Estimates from a network trained on simulations (not calculations):

| Formula | Space group | Case | Method | Mean lattice thermal conductivity with one isotope of each element at 300 K by the Boltzmann equation in r2SCAN [W/(m K)] |
|---|---|---|---|---|
| ordered Cs2Hg0.5Cd0.5Sn | P-1, triclinic | temperature: 300 | ML-r2SCAN+rVV10 | 0.306 |